These calculated values have been blurred a little, so none is exact.

Entry for SnS on MoTeSe (remark: this method failed a lab check: barrier for holes): approximate r2SCAN+rVV10 with HSE06 band edges hole barrier from the lower sheet into the upper = -0.37 eV.
Method: approximate r2SCAN+rVV10 with HSE06 band edges; property: valence offset (film less substrate); structure: B2 TlCl (100) covered by cubic CaO (100); value: about -0.44 eV.
For a system consisting of Ta on Mo's site next to a vacancy of S in 2H-MoS2 (P63/mmc), the approximate HSE06 binding energy (positive if they attract) (between neutral defects) is about 0.0 eV.
In the approximate r2SCAN with HSE06 band edges description of a Hf2Si contact to Si (100), with H segregated at the interface (remark: this method failed its lab check), the electron barrier is 0.61 eV.
For Si_Hf–Cu_i in monoclinic hafnium dioxide, approximate PBE0 gives the binding energy (positive if they attract) (Si_Hf(+1) + Cu_i(+2) → Si_Hf–Cu_i(+3)) as 1.4 eV.
Within approximate r2SCAN, the partition energy (inside AlN less inside GaN) for tin substituted for aluminum or gallium at the interface between AlN and the GaN(0001) substrate (2.85·10¹⁴ at./cm²) comes to 0.34 eV.
The table lists the approximate r2SCAN transition level above valence band (-2/-4) for Ga_Hf–Ta_Hf in HZO (Pc, ordered arrangement of the alloy atoms) (remark: some electrons of Ga_Hf–Ta_Hf(-4) may be the host's own; the host may rearrange around Ga_Hf–Ta_Hf(-4)) as about 4.09 eV.
Within approximate r2SCAN+rVV10 with HSE06 band edges, the conduction offset (film less substrate) for cubic GaAs (110) covered by cubic ZnSe (110) comes to about -0.15 eV.
At the approximate r2SCAN level, the valence band offset (In0.25Ga0.75N less GaN) for the interface of In0.25Ga0.75N grown on (0001) GaN is 0.0 eV.
Result for Ga migration by the interstitial mechanism in SnO2 (P42/mnm, rutile, charge +3), approximate r2SCAN level, upper bound on the migration barrier (in all three dimensions): about 2.06 eV.
Method: approximate r2SCAN; property: upper bound on the migration barrier (within the (0 1 0) plane); structure: H migration by the interstitial mechanism in HfZrO4 (Pc, ordered ferroelectric, charge -1); value: 1.3 eV.
We consider P_Si–Si_N in β-silicon nitride (P6_3/m) (remark: P_Si–Si_N(-1) can rearrange into a lower defect; P_Si–Si_N can rearrange into a lower defect), for which the approximate HSE06 binding energy (positive if they attract) (Fermi level at mid-gap) is 2.4 eV.
In approximate HSE06, the segregation energy (from the interior of Si0.75Ge0.25) associated with Br as an interstitial at the interface of Si0.75Ge0.25 on Si(001) (1.69×10¹⁴ per cm²) (remark: the alloy is an ordered stand-in) is -0.01 eV.
